formula; functional; remark; density [g/cm3]
a-Ge8Se87S5; ML-r2SCAN+rVV10; a learned potential made the glass; 4.08
a-Pb22Si7Se22S49; ML-r2SCAN+rVV10; a learned potential made the glass; 4.40
amorphous 65.6ZnO-25.1BaO-5.5Nb2O5-3.8P2O5 (mol%); ML-r2SCAN+rVV10; a learned potential made the glass; 5.26
a-(SnO2)0.5(WO3)0.34(SiO2)0.16; ML-r2SCAN+rVV10; a learned potential made the glass; 5.63
a-(Al2O3)0.718(P2O5)0.1(SrO)0.182; ML-r2SCAN+rVV10; a learned potential made the glass; 3.16
a-La51Se49; ML-r2SCAN+rVV10; a learned potential made the glass; 5.85
Fe49Co29Ta13B9 metallic glass; ML-r2SCAN meta-GGA; a learned potential made the glass; 9.70
a-Ga38As37Te25; ML-r2SCAN+rVV10; a learned potential made the glass; 5.26
a-Si0.7Al0.28Y0.02O0.758N0.728; ML-r2SCAN+rVV10; a learned potential made the glass; 2.93
titanium boron oxynitride glass (B/(Ti+B) = 0.14, N/(N+O) = 0.5); ML-r2SCAN+rVV10; a learned potential made the glass; 3.99
Ta48Ti22In22P8 metallic glass; ML-r2SCAN meta-GGA; a learned potential made the glass; 11.24
a-(La2O3)0.28(Ta2O5)0.235(SiO2)0.485; ML-r2SCAN+rVV10; a learned potential made the glass; 5.81
amorphous In76Mg15Ga6W3 oxide; ML-r2SCAN+rVV10; a learned potential made the glass; 6.45
a-B42Te58; ML-r2SCAN+rVV10; a learned potential made the glass; 4.87
a-As26Sb8Te42Se24; ML-r2SCAN+rVV10; a learned potential made the glass; 5.24
amorphous Se33Bi26S41; ML-r2SCAN+rVV10; a learned potential made the glass; 4.83
a-Si0.58Al0.26Ca0.16O0.557N0.769; ML-r2SCAN+rVV10; a learned potential made the glass; 2.94
amorphous Hf95S5 oxide; ML-r2SCAN+rVV10; a learned potential made the glass; 9.18
a-Si0.44Al0.41Ti0.15O0.667N0.752; ML-r2SCAN+rVV10; a learned potential made the glass; 3.14
W86Mo14 metallic glass; ML-r2SCAN meta-GGA; a learned potential made the glass; 16.61
a-(TiO2)0.684(Nb2O5)0.178(Ta2O5)0.138; ML-r2SCAN+rVV10; a learned potential made the glass; 5.01
a-(TiO2)0.815(La2O3)0.087(ZrO2)0.098; ML-r2SCAN+rVV10; a learned potential made the glass; 4.57
a-(HfO2)0.723(SiO2)0.213(Nb2O5)0.064; ML-r2SCAN+rVV10; a learned potential made the glass; 7.30
amorphous Ca39Co28Nb33; ML-r2SCAN meta-GGA; a learned potential made the glass; 4.21
a-Si0.71Ca0.29O1.002N0.472; ML-r2SCAN+rVV10; a learned potential made the glass; 2.77
amorphous Si80K14Zr6 oxide; ML-r2SCAN+rVV10; a learned potential made the glass; 2.36
a-(Ta2O5)0.591(P2O5)0.148(SrO)0.209(MgO)0.052; ML-r2SCAN+rVV10; a learned potential made the glass; 6.32
amorphous Co68Zr17Al10Si5; ML-r2SCAN meta-GGA; a learned potential made the glass; 7.57
a-(ZrO2)0.441(BaO)0.29(TiO2)0.194(Ta2O5)0.075; ML-r2SCAN+rVV10; a learned potential made the glass; 5.51
Ni55Fe31Ta14 metallic glass; ML-r2SCAN meta-GGA; a learned potential made the glass; 10.36
a-P6Te54Se40; ML-r2SCAN+rVV10; a learned potential made the glass; 5.08
a-(ZrO2)0.83(Al2O3)0.17; ML-r2SCAN+rVV10; a learned potential made the glass; 4.97